Estimates, from a fitted model

# ML-estimated band gap [electron-volts]; ML-estimated hardness [GPa]
Na0.8Li0.2CdSb, 0.53 1.5
orthorhombic Ba0.25Sr0.75ZnSO (Cmcm), 3.61 3.7
Na2S0.03Li0.97GaAs2, 1.24 3.1
Ba3LaSb3O12, 3.81 6.4
Cd2SiS4, 3.09 2.4
Be0.95Zn0.05CN2, 4.79 7.9
Si0.1Ge0.9O2, 5.14 9
Zn4As2Br3, 2.25 1.9